These notes report only estimates from a machine-learned model of what the named methods would give, not calculations or measurements. Some random noise has been added.

The predicted work of separation (relaxed, with the impurity staying on whichever surface gives the lower energy) for VC(110) (rock salt structure) covered first with Mg at a dose of 9.6e14 cm^-2 and then with Cr(110) (remark: this method has passed no lab check, and failed one on pairs that react), using estimated r2SCAN+rVV10, is 2.4 J/m2.
Estimated r2SCAN+rVV10 predicts the relaxed work of separation (impurity left on the energetically preferred surface) for C54-type TiSi2(001) coated with CoAl(110), with 3.8e14 C atoms per square centimetre at the boundary (remark: this method has passed no lab check, and failed one on pairs that react) to be 3.29 J/m².
With estimated r2SCAN+rVV10, the relaxed work of adhesion for the Rh(111)/TiO2(110) (rutile structure) interface after the addition of 1.3e15 atoms/cm² of O (remark: this method failed a lab check: a work of adhesion's change between two substrates) is about 0.4 J/m².
In the case of Ni(111) in contact with Bi2O3(-101) (bismite structure) across an interface containing 8.3 atoms of N per square nanometre (remark: this method failed a lab check: a work of adhesion's change between two substrates), the relaxed adhesion energy (work per area to split the interface, minimized over which surface keeps the impurity) from estimated r2SCAN+rVV10 is about 0.7 J/m².
The table lists the estimated r2SCAN+rVV10 relaxed separation work (lower of the values for leaving the impurity on the film or on the substrate) for Pt(111) deposited over F impurities at 2.1e14 cm⁻² on Pt-ended PtCoO2(0001) (delafossite structure) (remark: this method has passed no lab check, and failed one on pairs that react) as 3.7 J/m2.
Within the estimated r2SCAN approximation, the separation energy per unit area (after relaxation, impurity kept on the side that minimizes the energy) for Cu(001) deposited over 9.9 atoms of C per square nanometre on Al-ended V2AlC(0001) (211 MAX structure) (remark: not checked against measurements) takes the value 1.4 J/m².
The estimated r2SCAN data give the relaxed adhesion energy (work per area to split the interface, minimized over which surface keeps the impurity) for Na(110) in contact with B-ended ZrB2(0001) (aluminium diboride structure) across an interface containing 9.0 Cl atoms per square nanometre (remark: not checked against measurements) as about 0.98 J/m2.
Turning to the interface between Os(0001) and Nb2O5(110) (B-type pentoxide structure) containing B impurities at 2.7e14 cm⁻² (remark: not checked against measurements), the estimated r2SCAN relaxed interfacial work of separation amounts to 1.6 J/m2.
For a system consisting of the Au(001)/Al-ended 211 MAX-type Nb2AlC(0001) boundary decorated with B at a coverage of 1.08 ML (remark: not checked against measurements), the estimated r2SCAN impurity-modified work of separation is 1.85 J/m².
Estimated r2SCAN | a layer of Cu(111) on a substrate of aluminium diboride-type MgB2(10-11) with 8.9 atoms of H per square nanometre sandwiched between them (remark: not checked against measurements) | separation energy per unit area (after relaxation, impurity kept on the side that minimizes the energy) | 0.8 J/m2
If estimated r2SCAN is used for the Cu(111)/orthorhombic perovskite-type LaScO3(100) junction incorporating F at a dose of 5.1e14 cm^-2 (remark: not checked against measurements), the resulting film-substrate work of separation (including relaxation, with the impurity remaining on the surface where it is more stable) is 1.7 J/m².
